Estimates for ideal, clean interfaces

Within ML-estimated r2SCAN+rVV10, the cubic TiRu (110)/TiO2 (100) [P42/mnm] interface (remark: this method failed a lab check: work of separation) is found to have a work of separation of 2.12 J/m². the rhombohedral Sb (0001)/rutile-type IrO2 (101) interface was studied in ML-estimated r2SCAN+rVV10, where its work of separation equals 1.04 J/m². Within ML-estimated r2SCAN+rVV10, the cubic NiAl (110)/face-centered cubic Pt (110) interface is found to have a work of separation of 4.63 J/m². the tetragonal NbRu (110)/monoclinic NdPO4 (001) interface was studied in ML-estimated r2SCAN+rVV10 (remark: this method failed a lab check: work of separation), where its work of separation equals 1.59 J/m².